ML-DFT (r2SCAN) gives rhombohedral VLi3O3Se (space group R3c) a Young's modulus of 47.8 GPa.

ML-DFT (r2SCAN) gives orthorhombic Al5RhPtSr (space group Imm2) a mean interband ε2 from 800 to 2500 nm of 37.1.

ML-DFT (r2SCAN) gives monoclinic PtNiCoCa2 (space group C2/c) a widest phonon gap of 3 cm-1.

ML-r2SCAN+rVV10 gives NaAg3Cl4 (space group I-42m) a cohesive energy of 2.94 eV/atom.